{"compound": "RbZnI3", "space_group": "Cmc21", "method": "ML-r2SCAN+rVV10", "enthalpy of formation [eV atom⁻¹]": -1.11}